Surrogate-model predictions

At the ML-estimated r2SCAN+rVV10 level, tetragonal Mo5Si3(110) grown on cubic ScNiSb(110) (remark: this method failed a lab check: work of separation) shows a work per unit area to separate the interface into two free surfaces of 2.8 J/m^2. According to ML-estimated r2SCAN+rVV10, F-43m TiCoSb(100) on I4/mcm Ba3TiS5(001) has a work per unit area to separate the interface into two free surfaces of 1.2 J/m^2.